At the ML-DFT-r2SCAN level, Rh$_{2}$CuYB (P4/mmm, no. 123) shows a predicted band gap of 0.0 eV.

According to ML-DFT-r2SCAN, a-SiO$_{2}$/a-HfO$_{2}$ (oxide layer: 50% Th + 50% Ti) (remark: a learned potential made the glass; this method failed a lab check; the HfO2 is largely crystalline) has a threshold shift of -0.22 V.

At the ML-DFT-r2SCAN level, amorphous Pt oxynitride with 28% N (remark: a learned potential made the glass) shows a static dielectric constant of 16.

According to ML-r2SCAN+rVV10, P-3m1 Ta2C(10-10) on Fm-3m SrS(100) (remark: this method failed a lab check) has a work of separation of 1.5 J/m².

At the ML-r2SCAN+D3 level, amorphous Ga18Ge12S70 (remark: a learned potential made the glass) shows a formation energy of -0.4 eV/atom.

According to ML-r2SCAN with HSE06 band edges, the Si$_\text{V}$ defect in zinc pyrovanadate (Zn$_{2}$V$_{2}$O$_{7}$) (C2/c, no. 15) (remark: further charges may be stable) has a transition level above valence band (0/-1) of 1.2 eV.

At the ML-DFT-r2SCAN level, Ti$_{2}$Al$_{5}$ (Ibam, no. 72) shows a phonon-limited resistivity at 300 K of 32 μΩ cm.

At the ML-DFT-r2SCAN level, the neutral V$_\text{C}$ defect in Al$_{6}$Pd$_{10}$C (P-4m2, no. 115) (C-rich chemical potentials) shows a defect formation energy of -0.3 eV.

According to ML-r2SCAN+rVV10, Cs(100) grown on Cu(110), fit 4 (remark: this method failed a lab check) has a work of separation of 1.0 J/m².

At the ML-DFT-r2SCAN level, IrGa on Ge(001) shows an interface energy of 0.6 J/m².

At the ML-r2SCAN with HSE06's shift level, melt-quenched amorphous aluminum silicon boron titanium oxide (Si/(Al+Si+B+Ti) = 0.28, B/(Al+Si+B+Ti) = 0.22, Ti/(Al+Si+B+Ti) = 0.21) (remark: a learned potential made the glass; this method failed a lab check) shows a predicted Tauc gap of 4.5 eV.

According to ML-DFT-r2SCAN, ScSr$_{2}$SbO$_{6}$ (I4/m, no. 87) has a mean electron mass of 0.5 m_e.

According to ML-r2SCAN+rVV10, Im-3m Ta(110) on I41/a BaMoO4(101), fit 2 (remark: this method failed a lab check) has a work of separation of 1.1 J/m².

According to ML-DFT-r2SCAN, Ni3Ge on ZnO(10-10) has an interface energy of 1.5 J/m².

According to an ML model of the study of adsorption in HSE06 (starting from r2SCAN+rVV10's structures), a (101)-oriented surface of Sr$_{2}$KI$_{5}$ (I4/mcm, no. 140) has an adsorption energy of CO by HSE06 of -0.2 eV.

At the ML-DFT-r2SCAN level, Ba$_{2}$BO$_{3}$F (P-3m1, no. 164) shows a hole mass of 2.2 m_e.